According to ML-r²SCAN, monoclinic Y2Mn2Ge2Al in C2/m has a transverse sound speed of 3.27 km/s.
At the ML-r²SCAN level, Ag2As2TiSe6 in P-31m shows a minimum lattice thermal conductivity of 0.522 W/(m K).
According to ML-r²SCAN+rVV10, monoclinic NbSe3 in P21/m has a longitudinal sound speed of 3.63 km/s.
According to ML-r²SCAN, orthorhombic Ti2Y6Si5Ge4 in C222 has an elastic constant (C66) of 75.5 GPa.